# Surrogate-model predictions for materials that may not exist (not calculations)

Calculations on the (10-2) surface of Ca12Sn5SiO24 (space group P1) with ML-r2SCAN meta-GGA yield a surface formation energy of 1.07 J/m2. With ML-r2SCAN meta-GGA, we obtain for the (110) face of cubic WNb<sub>3</sub> (space group Pm-3n) a surface formation energy of 2.63 J/m2.